Surrogate-model predictions

Formula & Space group & System & Functional & Result \\
\hline
α-GaN & - & 1NN complex of Ca occupying one Ga site with the Ti_Ga substitutional defect & surrogate HSE06 & binding energy when E_F lies at mid-gap 0.73 eV \\
silicon (Si) & - & tin on a lattice site neighboring vanadium in an interstitial position & estimated HSE06 & binding energy Eb for Sn_Si⁰ + vanadium_i⁺² ⇌ (Sn_Si–vanadium_i)⁺² (positive means attraction) 0.13 eV \\
4H-SiC & - & P on C's site next to interstitial Cl & ML-predicted HSE06 & binding energy (positive if they attract) (P_C(+1) + Cl_i(-1) → P_C–Cl_i(0)) 0.56 eV \\
wurtzite ZnO & P63mc & Ge at a site normally held by Zn adjacent to one O atom in an interstitial position & ML-estimated HSE06 & binding energy of the 0 complex 0.67 eV \\
zinc-blende GaP & F-43m & Zr on Ga's site next to interstitial vanadium (V, which isn't a vacancy) & ML-HSE06 & complex binding energy (positive = bound) for (Zr$_{Ga}$–vanadium$_{i}$)$^{-}$ formed from Zr$_{Ga}^{-}$ + vanadium$_{i}^{0}$ 0.9 eV \\
cuprite Cu2O & - & Hf atom occupying a Cu site paired with a Re_Cu substitution & surrogate HSE06 & E_B (neutral) 0.16 eV \\
HfO2 & Pca21 & H_i-Na_i complex & ML-estimated HSE06 & complex binding energy, H_i(+1) + Na_i(+1) → H_i–Na_i(+2) -0.08 eV \\
hexagonal BN & - & substitutional Cl on the N sublattice paired with K substituting for B & surrogate HSE06 & neutral complex dissociation energy 7.19 eV \\
zinc-blende ZnTe & - & F_Te-V_Te complex & ML-estimated HSE06 & binding energy of the complex formed via F_Te(+1) + v_Te(0) → F_Te–v_Te(+1) 0.51 eV \\
β-Ga2O3 & - & complex of a single Zn atom replacing Ga and substitutional Sc on the Ga site at nearest-neighbour separation & ML-predicted HSE06 & fixed-charge binding energy for Sc_Ga(0) + Zn_Ga(+1) → Sc_Ga–Zn_Ga(+1) 0.05 eV \\
cubic Y2O3 & Ia-3 & N_O-Nb_Y complex & estimated HSE06 & neutral binding energy 2.69 eV \\
wurtzite AlN & - & complex of a vacancy on the Al site and a Fe_i interstitial & estimated HSE06 & equilibrium binding energy at the conduction band's bottom 1.39 eV \\
zinc-blende GaAs & - & complex of Y in place of one Ga atom and an extra, interstitial O atom & estimated HSE06 & stabilization energy of the pair in Y_Ga(0) + O_i(0) → Y_Ga–O_i(0) 0.32 eV \\
anatase TiO2 & I41/amd & S on the O site paired with a missing O atom & ML-HSE06 & energy lowering upon pairing, S_O(+4) + v_O(+2) → S_O–v_O(+6) -0.23 eV \\
α-quartz SiO2 & - & yttrium atom occupying a silicon site beside boron on the silicon site & ML-estimated HSE06 & binding energy, neutral complex from neutral partners 1.8 eV \\
2H-WS2 & P63/mmc & Ti on W's site next to interstitial vanadium (V, which isn't a vacancy) & surrogate hybrid DFT (HSE06) & binding energy ($\mathrm{Ti_{W}}^{-}$ + $\mathrm{vanadium_{i}}^{2+}$ ⇌ ($\mathrm{Ti_{W}}$-$\mathrm{vanadium_{i}}$)$^{+}$, positive if bound) 1.58 eV \\
crystalline InGaZnO4, with Ga and Zn ordered in rows & - & As on O's site next to In on Ga's site & surrogate HSE06 & binding energy (positive if they attract) (between neutral defects) 0.13 eV \\
diamond (C) & - & B on C's site next to interstitial Li & ML-predicted HSE06 & binding energy for B_C(-1) + Li_i(+1) → B_C–Li_i(0) 1.53 eV \\
monoclinic ZrO2 & - & Lu on the Zr site paired with interstitial Ni & ML-HSE06 & binding energy (attraction positive) for Lu_Zr(-1) + Ni_i(+1) → Lu_Zr–Ni_i(0) 0.39 eV \\
zircon, ZrSiO4 & - & F_O-Li_i complex & surrogate HSE06 & charge-conserving binding energy for F_O(-1) + Li_i(-1) → F_O–Li_i(-2) 0.3 eV \\
corundum (Al2O3) & - & As on the Al site paired with Mn substituting for Al & ML-estimated HSE06 & defect-pair binding energy for As_Al(-2) + Mn_Al(-2) → As_Al–Mn_Al(-4) -0.6 eV \\
diamond-cubic Ge & - & single H interstitial adjacent to interstitial Na & ML-estimated HSE06 & binding energy (positive if they attract) (H_i(-1) + Na_i(+1) → H_i–Na_i(0)) 0.84 eV \\
SiGe, ordered as zinc blende (the real alloy is random) & - & complex of aluminum substituting for germanium and boron on the germanium site & ML-estimated HSE06 & binding energy in the neutral charge state -0.27 eV \\
litharge-type SnO & - & carbon in place of one tin atom paired with yttrium replacing a tin atom & ML-HSE06 & charge-conserving binding energy for C_Sn(0) + Y_Sn(+1) → C_Sn–Y_Sn(+1) 0.55 eV \\